Estimates, from a fitted model

Columns: ML-estimated Debye temperature Θ_D [kelvin]; ML-estimated mean atomic volume [Å³]; ML-estimated formation enthalpy [eV/atom]; ML-estimated melting point [kelvins]
Ta2V2.93Si1.07 is 400 14.7 -0.38 2333
Na<sub>0.3</sub>Ca<sub>0.7</sub>Cu<sub>3</sub>Ru<sub>4</sub>O<sub>12</sub> is 520 10.2 -1.24 1500
ordered MnTe<sub>4</sub>S<sub>2</sub> is 170 27 -0.21 727
MnSnZn (space group P6<sub>3</sub>mc, no. 186) is 270 18.4 -0.11 929
AgScSb (space group P-62m) is 250 21 -0.65 1532
Ge<sub>6</sub>Lu<sub>4</sub>Pt<sub>7</sub> is 230 17.5 -0.98 1738
SnCPbSe is 150 23 0.04 834
V0.96Ti0.04 is 390 14.0 -0.04 1990